Values estimated by a neural network for possibly hypothetical materials:

compound & method & interface energy [J/m²] \\
\hline
WRh3 on O-terminated diamond(111) & ML-r²SCAN & -1.70 \\